Calculated results with some random noise added

formula; symmetry; case; theory; remark; result
ferroelectric orthorhombic HfO2; -; carbon-hydrogen pair (C(O)–H(i)); approximate HSE06; -; (-/3-) transition level below the conduction band 1.21 eV
Si; -; zinc-chromium pair (Zn(Si)–Cr(i)); approximate HSE06; -; (0/-) acceptor level below the conduction band -0.33 eV
HfZrO4; Pc; Ta on Hf's site next to a vacancy of O, an ordered alloy; approximate HSE06; -; donor ionization energy (+/0) 0.82 eV
wurtzite GaN; P63mc; vacancy of Ga next to interstitial F; approximate HSE06; "v_Ga–F_i(-4) may not be converged; v_Ga–F_i can rearrange into a lower defect"; (2-/4-) transition level below the conduction band 0.11 eV
α-Al2O3; -; chlorine-lanthanum pair (Cl(O)–La(Al)); approximate HSE06; -; (2+/+) double donor level below the conduction band 7.14 eV